Rough figures, taken from calculations and perturbed at random.

Within approximate DFT (r2SCAN), the migration barrier (in all three dimensions) for Hf migration by the interstitial mechanism in GaSb (F-43m, zinc-blende, charge +2, unpaired electrons: 2) (remark: If the spin changes on the way, to 0 unpaired electrons, the barrier in r2SCAN could be as low as 1.38 eV) comes to about 1.94 eV.
The unrelaxed work of separation for Cr3Ta on amorphous HfO2 (remark: a learned potential made the glass), according to approximate DFT (r2SCAN), is 3.70 J/m².
For the Ir Σ3(111) grain boundary with Si substituted at both the loose and tight sites (2× supercell), the segregation energy per defect at the approximate LDA (Quantum ESPRESSO, on a learned potential's structure, grain ang: 13, mesh ang: 40) level of theory is -0.72 eV.
The approximate DFT (r2SCAN) segregation energy at the deepest site for Ta in Pt at 500 K is about -0.35 eV.
In the case of the B–vacancy pair moving on the Si sublattice in 3C-silicon carbide (F-43m, neutral charge state, unpaired electrons: 1), the top of the highest hop in which the guest moves from approximate hybrid DFT (HSE06) is about 6.59 eV.
Density functional theory with approximate HSE06 + spin-orbit coupling puts the segregation energy from the bulk for Ga for Ge in the film (site 1, with 5 Ti and 1 Ge as neighbours) at a contact of amorphous Ti0.50(Si,Ge)0.50 on Si0.5Ge0.5, sample 13 at -0.81 eV.
When an interstitial oxygen impurity at the film-substrate interface of Si0.75Ge0.25 on Si(110) (at a coverage of 0.6 × 10¹⁴ atoms cm⁻²) (remark: the alloy is an ordered stand-in) is treated with approximate DFT (r2SCAN), the segregation energy (from the interior of Si) is about -0.2 eV.
In the approximate r²SCAN (VASP, on a learned potential's structure, cutoff ev: 450, mesh ang: 32) description of the Cu Σ5(310) grain boundary (structure 2) with C at interstitial site 2 and S substituted at the tight site, the segregation energy per defect is -0.28 eV.
